Neural-network predictions for real and hypothetical materials.

At the ML-r²SCAN+rVV10 with HSE06 band edges level, As at the O position (As(O)) in ZrMo₂O₈ (C2/m) (remark: further charges may be stable) shows a transition level ε(1+/0) measured from the VBM of 3.03 eV.

According to ML-r²SCAN with HSE06 band edges, Zr at the La position (Zr(La)) in LaSeF (P6₃/mmc) (remark: further charges may be stable) has a transition level ε(1+/0) measured from the VBM of 2.30 eV.

According to ML-HSE06 hybrid DFT, Os on Cs's site in Cs2ZnOs(CN)6 (Fm-3m) (remark: further charges may be stable) has a transition level ε(1+/0) measured from the VBM of 2.18 eV.

At the ML-r²SCAN+rVV10 with HSE06 band edges level, F at the S position (F(S)) in Ba₃TiS₅ (I4/mcm) (remark: further charges may be stable) shows a transition level ε(1+/0) measured from the VBM of 2.09 eV.

According to ML-HSE06 hybrid DFT, Mg at the Cu position (Mg(Cu)) in Cu₂Al₂TeS₃ (C2) (remark: further charges may be stable) has a transition level ε(1+/0) measured from the VBM of 2.29 eV.

According to ML-r²SCAN with HSE06 band edges, Fe on Zn's site in Zn4Se3S (P-43m) (remark: further charges may be stable) has a transition level ε(1+/0) measured from the VBM of 0.69 eV.

At the ML-HSE06 hybrid DFT level, a Ga self-interstitial (Gaᵢ) in Ca₃GaN₃ (Pnma) (remark: further charges may be stable) shows a transition level ε(1+/0) measured from the VBM of 2.29 eV.

At the ML-r²SCAN with HSE06 band edges level, S at the F position (S(F)) in Na₂YO₂F (P3̄m1) (remark: further charges may be stable) shows a transition level ε(1+/0) measured from the VBM of 1.44 eV.

According to ML-HSE06 hybrid DFT, Sb vacancy in Mg2InSbN4 (Pmn21) (remark: further charges may be stable) has a transition level ε(1+/0) measured from the VBM of 2.12 eV.

According to ML-PBE0, vanadium at the Zr position in ZrO₂ (P2₁/c) (remark: further charges may be stable) has a transition level ε(1+/0) measured from the VBM of 1.75 eV.

According to ML-HSE06 hybrid DFT, interstitial Ca in Ca2(S2O5)(SO3) (P-1) (remark: further charges may be stable) has a transition level ε(1+/0) measured from the VBM of 3.14 eV.

According to ML-HSE06 hybrid DFT, P at the Si position (P(Si)) in olivine-type Ca₂SiSe₄ (remark: further charges may be stable) has a transition level ε(1+/0) measured from the VBM of 2.12 eV.